Estimated by a model fitted to DFT

| Crystal | Method | Remark | Result |
|---|---|---|---|
| hexagonal CdS(0001)B/rhombohedral NaYS2(0001) | ML-estimated r²SCAN+rVV10 | - | work of separation (WoS) 1.1 J/m2 |
| cubic ScPt(111)/orthorhombic CaSc2O4(001) | ML-estimated r²SCAN+rVV10 | this method failed a lab check: work of separation | work of separation (WoS) 1.5 J/m2 |
| orthorhombic Cu2SnTe3(010)/tetragonal Ta3B2(100) | ML-estimated r²SCAN+rVV10 | - | work of separation (WoS) 2.6 J/m2 |
| I4/mcm Ta2B(001) on P4/nmm AcOCl(001) | ML-estimated r²SCAN+rVV10 | this method failed a lab check: work of separation | work of separation (WoS) 0.9 J/m2 |
| cubic PrB6(111)/hexagonal ZrNi3(0001) | ML-estimated r²SCAN+rVV10 | - | work of separation (WoS) 2.9 J/m2 |
| tetragonal FePt(101)/cubic Fe(110) | ML-estimated r²SCAN+rVV10 | - | work of separation (WoS) 4.5 J/m2 |
| Fd-3m Si(100) on P4/nmm CaHCl(001) | ML-estimated r²SCAN+rVV10 | - | work of separation (WoS) 0.4 J/m2 |
| P6/mmm TiB2(0001) on R-3m Tl2O(0001) | ML-estimated r²SCAN+rVV10 | this method failed a lab check: work of separation | work of separation (WoS) 1.8 J/m2 |
| monoclinic HfTe3(001)/tetragonal Nb5Te4(110) | ML-estimated r²SCAN+rVV10 | - | work of separation (WoS) 0.4 J/m2 |
| MoSi2-type OsAl2(101)/rhombohedral KErTe2(0001) | ML-estimated r²SCAN+rVV10 | - | work of separation (WoS) 0.3 J/m2 |
| orthorhombic YGe3(021)/rhombohedral Th3N4(01-15) | ML-estimated r²SCAN+rVV10 | this method failed a lab check: work of separation | work of separation (WoS) 1.4 J/m2 |
| orthorhombic SrSn(010)/bcc Mo(111) | ML-estimated r²SCAN+rVV10 | - | work of separation (WoS) 1.7 J/m2 |
| γ′-Cu3Al(001)/hexagonal Pm(0001) | ML-estimated r²SCAN+rVV10 | - | work of separation (WoS) 2.8 J/m2 |
| trigonal Zr5Te6(10-10)/fluorite-type HgF2(111) | ML-estimated r²SCAN+rVV10 | this method failed a lab check: work of separation | work of separation (WoS) 2.6 J/m2 |
| orthorhombic SrSi6N8(100)/rhombohedral KErTe2(10-14) | ML-estimated r²SCAN+rVV10 | - | work of separation (WoS) 1.2 J/m2 |
| P213 PdGa(110) on P-1 Mg2V2O7(010) | ML-estimated r²SCAN+rVV10 | this method failed a lab check: work of separation | work of separation (WoS) 0.6 J/m2 |
| tetragonal K2PdCl4(201)/monoclinic Ca3V2O8(100) | ML-estimated r²SCAN+rVV10 | - | work of separation (WoS) 0.5 J/m2 |
| Fm-3m SnTe(100) on P63mc CdS(11-20) | ML-estimated r²SCAN+rVV10 | - | work of separation (WoS) 0.4 J/m2 |
| P-3m1 MgAl2C2(0001) on Fdd2 PdF4(110) | ML-estimated r²SCAN+rVV10 | - | work of separation (WoS) 3.8 J/m2 |
| hexagonal C(0001)/cubic TiRu(111) | ML-estimated r²SCAN+rVV10 | - | work of separation (WoS) 1.5 J/m2 |
| hexagonal PdTe(10-10)/rhombohedral InSe(0001) | ML-estimated r²SCAN+rVV10 | this method failed a lab check: work of separation | work of separation (WoS) 0.2 J/m2 |
| P42/n Zr3Si(110) on P2/c YTaO4(001) | ML-estimated r²SCAN+rVV10 | this method failed a lab check: work of separation | work of separation (WoS) 2.4 J/m2 |
| Sr(001) on BiOCl(001) (matlockite structure) | ML-estimated r²SCAN+rVV10 | this method failed a lab check: a work of adhesion's change between two substrates | interfacial cleavage energy 0.8 J/m2 |
| P63mc MoN(10-10) on Fm-3m Rb2S(110) | ML-estimated r²SCAN+rVV10 | this method failed a lab check: work of separation | work of separation (WoS) 0.9 J/m2 |
| c-BN(110)/orthorhombic PtF4(110) | ML-estimated r²SCAN+rVV10 | - | work of separation (WoS) 0.9 J/m2 |
| tetragonal Nb5Ge3(110)/ferroelectric orthorhombic HfO2(100) | ML-estimated r²SCAN+rVV10 | this method failed a lab check: work of separation | work of separation (WoS) 2 J/m2 |
| Fm-3m Al(110) on Fm-3m ScSe(100) | ML-estimated r²SCAN+rVV10 | - | work of separation (WoS) 1.1 J/m2 |
| cubic TiPtGe(110)/tetragonal AgLaOS(001) | ML-estimated r²SCAN+rVV10 | - | work of separation (WoS) 2.3 J/m2 |
| Cmc21 MoP2(111) on I4/mmm TiAl3(001) | ML-estimated r²SCAN+rVV10 | - | work of separation (WoS) 3.3 J/m2 |
| tetragonal NbAs(101)/orthorhombic CaBr2(010) | ML-estimated r²SCAN+rVV10 | this method failed a lab check: work of separation | work of separation (WoS) 0.6 J/m2 |
| rhombohedral TlBiS2(10-14)/rhombohedral B6As(10-11) | ML-estimated r²SCAN+rVV10 | - | work of separation (WoS) 1.4 J/m2 |
| cubic TiW(100) [bcc (100)]/tetragonal Bi2OS2(001) | ML-estimated r²SCAN+rVV10 | this method failed a lab check: work of separation | work of separation (WoS) 3.2 J/m2 |